Machine-learning estimates, not calculations

Compound & Functional & Work per unit area to separate the interface into two free surfaces [J/m^2] \\
\hline
CoPt(101) on a Li(100) substrate & ML-r2SCAN+rVV10 & 2.63 \\